Estimates for ideal, clean interfaces

crystal, method, remark, result
hexagonal CdSe(0001)B deposited on B(10-11), ML-r2SCAN+rVV10, -, work of separation per unit area 1.98 J/m²
AlTi4N3(0001) deposited on BaO2(110), ML-r2SCAN+rVV10, this method failed a lab check: work of separation, work of separation per unit area 4.84 J/m²
C2/m TaAs2(20-1) on Pnma GeS(100), ML-r2SCAN+rVV10, this method failed a lab check: work of separation, work of separation per unit area 0.55 J/m²
Zr5Si3(10-10) deposited on In(101), ML-r2SCAN+rVV10, -, work of separation per unit area 2.68 J/m²
P-6m2 ZrTe(10-11) on P41212 SiO2(001), ML-r2SCAN+rVV10, this method failed a lab check: work of separation, work of separation per unit area 2.23 J/m²
P4/mmm MnAl(001) on Fm-3m Al(111), ML-r2SCAN+rVV10, -, work of separation per unit area 3.35 J/m²
P4/mmm NbIr(110) on Pnma Ir2Si(100), ML-r2SCAN+rVV10, -, work of separation per unit area 5.7 J/m²
Ir(111) on a TiSi(110) (FeB type) substrate, ML-r2SCAN+rVV10, "this method has passed no lab check, and failed one on pairs that react", interface separation energy 4.27 J/m²
CaAgAs(10-10) deposited on KLaS2(10-11), ML-r2SCAN+rVV10, -, work of separation per unit area 0.98 J/m²
SmRh(100) deposited on Bi2SiO5(100), ML-r2SCAN+rVV10, this method failed a lab check: work of separation, work of separation per unit area 3.14 J/m²
I4/mmm MoSi2(101) on Pnma PtSi(100), ML-r2SCAN+rVV10, -, work of separation per unit area 3.18 J/m²
LuMg(110) deposited on Au(100), ML-r2SCAN+rVV10, -, work of separation per unit area 3.65 J/m²
CuInSe2(110) deposited on RbTmS2(10-14), ML-r2SCAN+rVV10, -, work of separation per unit area 0.51 J/m²
ZrNi3(10-11) deposited on CaMoO4(112), ML-r2SCAN+rVV10, this method failed a lab check: work of separation, work of separation per unit area 1.72 J/m²
WB(001) deposited on Ru(10-11), ML-r2SCAN+rVV10, -, work of separation per unit area 5.55 J/m²
Pnma Ca2Ge(100) on P-3m1 CaCd2Sb2(10-11), ML-r2SCAN+rVV10, -, work of separation per unit area 1.03 J/m²